compound  space group  system  functional  result
tetragonal FrNaGeO2  I4/mmm  -  ML-r²SCAN+rVV10 shifted to the HSE06 gap  refractive index at a wavelength of 589 nm 2.1
tetragonal MgHgZn2Te4  I-42m  -  ML-r²SCAN  h⁺ polaron binding energy 16 meV
orthorhombic Ra3P2O8  Cmme  -  ML-r²SCAN+rVV10 shifted to the HSE06 gap  direct absorption coefficient at 589 nm 0 per μm
cubic SrMnO3(100)/fluorite-type HgF2(111)  -  -  ML-r²SCAN+rVV10  interfacial dipole energy -0.5 eV
trigonal KLi2FeV2O8  P-3  -  ML-r²SCAN+U  predicted slope of the minimum direct gap vs. ln(V/V0) 0.0 eV
Y2GaCo  Amm2  -  ML-r²SCAN  imaginary dielectric function ε2 (interband only) at 1.25 eV 28
Ca2As2O7  C2  -  ML-r²SCAN  ΔE to next CB 1.8 eV
LiKRuBr6  P312  -  ML-r²SCAN+rVV10  ΔEf with SOC -1.0 eV atom⁻¹
tetragonal K2SiGeTeSe3  I-42m  -  ML-HSE  n 2.4
triclinic BaCd2(BO3)2  P-1  -  ML-r²SCAN  lattice vibrational free energy at 50 K 82 meV/atom
tetragonal Sc4MgRh3  P4/mmm  -  ML-r²SCAN  absorptance averaged over the solar spectrum in the opaque limit 44 %
monoclinic Li2ZrTe3  C2/m  at T = 300 K  ML-r²SCAN  Γ_4ph as a percentage of Γ_total for heat-carrying phonons 13
Ta2Ti3PdSe4O6  R-3m  -  ML-r²SCAN+rVV10  lowest Drude plasma frequency 0.3 eV
triclinic C15H16F3ClO4  P-1  -  ML-r²SCAN+rVV10 shifted to the HSE06 gap  photon energy at which the direct absorption coefficient reaches 1 μm⁻¹ 4.4 eV
tetragonal Y2Th2O5S2  I4/mmm  -  ML-r²SCAN  Fröhlich coupling constant α for holes 2.6
cubic Ca3AsBr3  Pm-3m  -  ML-r²SCAN+rVV10  atomization energy per atom with SOC 4.0 eV atom⁻¹